Estimates for ideal, clean interfaces

{"formula": "cubic scandium antimonide (100) on top of cubic FeCo(110)", "xc": "estimated r2SCAN+rVV10", "separation work [J/m^2]": 2.41}
{"formula": "Fm-3m HfB12(100) on C2/m Y2Si2O7(110)", "xc": "estimated r2SCAN+rVV10", "remark": "this method failed a lab check: work of separation", "separation work [J/m^2]": 1.41}
{"formula": "cubic LaPb₃(110) on top of orthorhombic scandium aluminate (100)", "xc": "estimated r2SCAN+rVV10", "remark": "this method failed a lab check: work of separation", "separation work [J/m^2]": 1.53}
{"formula": "cobalt(0001) bonded to ceria(110) (fluorite structure)", "xc": "estimated r2SCAN+rVV10", "remark": "this method failed a lab check: a work of adhesion's change between two substrates", "ideal work of separation (W_sep) [J/m^2]": 1.61}